Surrogate-model predictions

## ZrRh3 (110) (Pm-3m)/Si (110) (Fd-3m) interface
surrogate r2SCAN+rVV10 results
remark: this method failed a lab check: work of separation
work of separation: 4.87 J/m2

## Im-3m Nb(100) on R-3m As(0001)
surrogate r2SCAN+rVV10 results
work of separation: 3.31 J/m2

## WC (10-10) (P-6m2)/TbHg (111) (Pm-3m) interface
surrogate r2SCAN+rVV10 results
work of separation: 3.42 J/m2

## NiSi (001) (Pnma)/ZnGa2S4 (100) (I-4) interface
surrogate r2SCAN+rVV10 results
remark: this method failed a lab check: work of separation
work of separation: 1.16 J/m2

## Li (100) (Im-3m)/PdGe (111) (Pnma) interface
surrogate r2SCAN+rVV10 results
work of separation: 2.24 J/m2

## Sb (0001)/Al-terminated Ta2AlC (0001) (211 MAX type)
surrogate r2SCAN+rVV10 results
remark: this method has passed no lab check, and failed one on pairs that react
work of separation: 1.09 J/m2

## ScAl3 (110) (Pm-3m)/RhF3 (10-14) (R-3c) interface
surrogate r2SCAN+rVV10 results
remark: this method failed a lab check: work of separation
work of separation: 4.64 J/m2

## La (001)/HfC (110) (rock salt type)
surrogate r2SCAN+rVV10 results
remark: this method has passed no lab check, and failed one on pairs that react
work of separation: 3.62 J/m2

## Fe3Al2Si4 (010) (Cmcm)/Ti (10-10) (P63/mmc) interface
surrogate r2SCAN+rVV10 results
work of separation: 4.17 J/m2

## PtCoO2 (0001) (R-3m)/NiB (110) (Cmcm) interface
surrogate r2SCAN+rVV10 results
work of separation: 4.76 J/m2

## P-3m1 PtS2(0001) on Pnma Ca2Sn(001)
surrogate r2SCAN+rVV10 results
work of separation: 1.1 J/m2

## NiGe (101) (Pnma)/Ba3SnO (111) (Pm-3m) interface
surrogate r2SCAN+rVV10 results
work of separation: 1.97 J/m2